A fitted model's guesses for materials that may not exist:

[ML-r2SCAN+rVV10] amorphous Zr38W36Hf14Te12 oxide (remark: a learned potential made the glass): formation energy per atom = -2.78 eV per atom
[ML-r²SCAN] a-Co0.57Ni0.27Hf0.16 (remark: a learned potential made the glass): formation energy per atom = -0.07 eV per atom
[ML-r2SCAN+rVV10] non-crystalline Si0.73Ca0.15P0.12O1.91 (remark: a learned potential made the glass): formation energy per atom = -2.95 eV per atom
[ML-r2SCAN+rVV10] amorphous H23Al31N46 at 2.353 g/cm³ (remark: a learned potential made the glass): formation energy per atom = -1.12 eV per atom
[ML-r2SCAN+rVV10] non-crystalline In0.47Al0.28Si0.15La0.1O1.575 (remark: a learned potential made the glass): formation energy per atom = -2.58 eV per atom
[ML-r²SCAN] amorphous Fe58Co18Zr16Nb8 (remark: a learned potential made the glass): formation energy per atom = 0.05 eV per atom
[ML-r2SCAN+rVV10] non-crystalline In0.6Sn0.3Zn0.06Al0.04O1.62 (remark: a learned potential made the glass): formation energy per atom = -1.82 eV per atom
[ML-r2SCAN+rVV10] non-crystalline Zr0.8Y0.15La0.05O1.9 (remark: a learned potential made the glass): formation energy per atom = -3.72 eV per atom
[ML-r²SCAN] a-Fe0.8Co0.2 (remark: a learned potential made the glass): formation energy per atom = 0.08 eV per atom
[ML-r2SCAN+rVV10] non-crystalline In0.42Si0.32B0.26O1.66 (remark: a learned potential made the glass): formation energy per atom = -2.37 eV per atom
[ML-r2SCAN+rVV10] non-crystalline Bi0.55Ta0.25Hf0.2O1.85 (remark: a learned potential made the glass): formation energy per atom = -2.37 eV per atom
[ML-r2SCAN+rVV10] amorphous Ti81Bi19 oxide (remark: a learned potential made the glass): formation energy per atom = -2.99 eV per atom
[ML-r2SCAN+rVV10] amorphous Te65Sc35 oxide (remark: a learned potential made the glass): formation energy per atom = -1.92 eV per atom
[ML-r2SCAN+rVV10] amorphous Hf53Zr27Al20 oxynitride with 11% N (remark: a learned potential made the glass): formation energy per atom = -3.37 eV per atom
[ML-r2SCAN+rVV10] non-crystalline Ge0.88B0.12O1.94 (remark: a learned potential made the glass): formation energy per atom = -1.80 eV per atom
[ML-r2SCAN+rVV10] non-crystalline Sn0.82Zn0.18O1.82 (remark: a learned potential made the glass): formation energy per atom = -1.72 eV per atom
[ML-r2SCAN+rVV10] non-crystalline Mg0.41Si0.39La0.2O1.49 (remark: a learned potential made the glass): formation energy per atom = -3.19 eV per atom
[ML-r2SCAN+rVV10] non-crystalline SiAlLaOxNy (Si:Al:La = 77:13:10, O:N = 50:50) (remark: a learned potential made the glass): formation energy per atom = -2.07 eV per atom
[ML-r2SCAN+rVV10] non-crystalline Ag0.6Te0.22Se0.18 (remark: a learned potential made the glass): formation energy per atom = -0.02 eV per atom
[ML-r2SCAN+rVV10] amorphous Si37P27B18Al18 oxide (remark: a learned potential made the glass): formation energy per atom = -2.75 eV per atom
[ML-r2SCAN+rVV10] amorphous Cr87Zr13 oxide (remark: a learned potential made the glass): formation energy per atom = -2.23 eV per atom
[ML-r2SCAN+rVV10] non-crystalline W0.85Hf0.15O2.85 (remark: a learned potential made the glass): formation energy per atom = -2.41 eV per atom
[ML-r2SCAN+rVV10] amorphous Si79N11H10 at 2.189 g/cm³ (remark: a learned potential made the glass): formation energy per atom = 0.06 eV per atom
[ML-r2SCAN+rVV10] non-crystalline Si0.81Y0.14Al0.05O1.905 (remark: a learned potential made the glass): formation energy per atom = -3.09 eV per atom